Learned estimates of DFT results for known or invented materials (not calculations)

With ML-r²SCAN+rVV10 and PBEsol, we obtain for NaGdTe2 [R-3m] a static dielectric constant of 15.2.
Calculations on the (011) surface of Cd21Se22S [P-1] with ML-r²SCAN yield an ionization potential of 5.76 eV.
With ML-r²SCAN+rVV10, we obtain for BiCuSnO4 [Cmme] a predicted energy band gap of 0.59 eV.
Calculations on Ga11Y5O24 [C2] with ML-r²SCAN yield a static dielectric constant of 13.9.
With an ML model of a dielectric-dependent hybrid+SOC, we obtain for PbSnO3/PbZrO3 on LaLuO3(001) (remark: this method failed a lab check) a conduction-band edge of PbZrO3 above that of PbSnO3 of 0.76 eV.
Calculations on the (111) surface plane of Al2MoO6 [P42/mnm] with ML-r²SCAN yield an E_surf of 1.07 J/m^2.
With ML-r²SCAN with HSE06's shift, we obtain for amorphous lanthanum titanium oxide (Ti/(La+Ti) = 0.3) (remark: a learned potential made the glass; this method failed a lab check) a predicted Tauc gap of 4.69 eV.
Calculations on LaTcO5 [C2/c] with ML-HSE06 yield a predicted energy band gap of 2.90 eV.
Calculations on the (0001) surface of FeMn2O2 [P-3m1] with ML-r²SCAN yield an E_vac − EF of 4.42 eV.
With ML-r²SCAN, we obtain for the (010) surface plane of Ca2Al3Cu6 [Cmcm] an E_vac − EF of 3.49 eV.
With ML-r²SCAN with HSE06 band edges, we obtain for the BAs(001)/BaSi interface (remark: this method failed a lab check) an n-type Schottky barrier of 1.29 eV.
Calculations on the (001) surface plane of ordered BeGe0.5Si0.5N2 [I-42m] with ML-r²SCAN yield an E_surf of 2.87 J/m^2.
Calculations on Fm-3m KF(100) on Fd-3m C(111) with ML-r²SCAN+rVV10 with HSE06 band edges yield a valence-band edge of KF above that of C of -0.69 eV.
With ML-HSE06, we obtain for Gd2VO2Se2 [C2/m] an optical permittivity ε_opt of 6.18.
With an ML model of the study of a defect (r²SCAN, against HSE06's band edges, with one trapped carrier's self-interaction removed), we obtain for Pd on Al's site in ZnAlPS [R3m] (remark: further charges may be stable) a formation energy of the defect with the Fermi level at mid-gap, under growth conditions that favour it of 2.72 eV.
With ML-r²SCAN+rVV10, we obtain for TiTl8Se3Br7Cl17 [I4mm] a me* of 2.48 m0.
Calculations on amorphous Al0.6B0.4O1.5 on GaN with ML-r²SCAN with hybrid band edges (remark: a learned potential made the glass; this method failed a lab check) yield an electron barrier height of 3.55 eV.
Calculations on a neutral vacant N site in ScHf5N4 [C2/m] (N-rich conditions) with ML-r²SCAN yield a defect formation enthalpy ΔHf of 4.01 eV.
Calculations on Cu3Au-type VIr3 with ML-r²SCAN (remark: without LO-TO splitting) yield a top zone-centre optical mode of 204 1/cm.
Calculations on Sr0.5Pb0.5Hf0.25Ti0.75O3/Ba0.5Pb0.5HfO3 (substrate: PbHfO3(001)) with an ML model of a dielectric-dependent hybrid+SOC (remark: this method failed a lab check) yield a valence-band edge of Sr0.5Pb0.5Hf0.25Ti0.75O3 above that of Ba0.5Pb0.5HfO3 of 0.31 eV.
With ML-r²SCAN, we obtain for glassy Al0.69B0.25Ta0.06O1.56 (remark: a learned potential made the glass) a static relative permittivity of 7.7.
Calculations on N on Se's site in Sc4SeS5 [C2/m] (in the growth that favours it most) with ML-r²SCAN with HSE06 band edges (remark: further charges may be stable) yield a defect formation energy at mid-gap of 2.21 eV.
With ML-r²SCAN with HSE06's shift, we obtain for glassy Al0.43Y0.27Si0.2Zr0.1O1.65 (remark: a learned potential made the glass; this method failed a lab check) a predicted Tauc gap of 5.78 eV.
With ML-GW (G₀W₀@r²SCAN), we obtain for Tl3Lu2AlCl18 [P-3m1] a predicted energy band gap of 3.94 eV.
Calculations on Ni2Al6O11 [C2/c] with ML-r²SCAN+U yield a predicted energy band gap of 3.76 eV.
Calculations on a neutral vacant Ti site in TiAuSn [P63mc] (Ti-rich conditions) with ML-r²SCAN yield a defect formation enthalpy ΔHf of 0.75 eV.
With ML-r²SCAN+rVV10, we obtain for monoclinic Ta6S(10-1) on top of rhombohedral LiPb(10-11) (remark: this method failed a lab check) an interface separation energy of 2.18 J/m^2.
Calculations on glassy In0.73Zn0.18Hf0.09O1.45 with ML-r²SCAN+rVV10 (remark: a learned potential made the glass) yield a tensile modulus of 110 GPa.
With ML-r²SCAN+rVV10, we obtain for glassy Te0.55Se0.3Al0.15 (remark: a learned potential made the glass) a density of 5.03 g/cc.
Calculations on CdF2 [P42/mnm] with ML-r²SCAN+U and HSE06 yield an optical permittivity ε_opt of 2.28.
Calculations on CoPt on O-terminated diamond(111) with ML-r²SCAN yield a γ_int of -1.65 J/m^2.
Calculations on monoclinic CoGe(100) on top of cubic Ac(111) with ML-r²SCAN+rVV10 (remark: this method failed a lab check) yield an interface separation energy of 2.79 J/m^2.